Estimates, from a fitted model

# ML-estimated resistivity [μΩ cm]; ML-estimated θ_D [K]; ML-estimated indentation hardness [HV]
Ba2V7Co: 148 237 369
Ir3Ga: 71 264 602
Ta2Te: 231 207 314
TmPtPb: 74 206 373
La0.05Pr0.95: 92 150 53
ReNi2B2C: 72 471 1319
SrV6Ge6: 156 475 788
La3InCl: 67 183 179